Estimated by a model fitted to DFT

{"formula": "β-silicon nitride", "case": "nearest-neighbor C_N–In_Si pair", "xc": "ML-hybrid DFT (HSE06)", "binding energy of the complex for neutral defects (positive means attraction) [eV]": 1.69}
{"formula": "wurtzite aluminum nitride", "sg": "P6₃mc, hexagonal", "case": "nearest-neighbor W_Al–Zn_Al pair", "xc": "ML-hybrid DFT (HSE06)", "binding energy of the complex for (W_Al-Zn_Al)⁺ formed from W_Al²⁺ + Zn_Al⁻ (positive means attraction) [eV]": 1.09}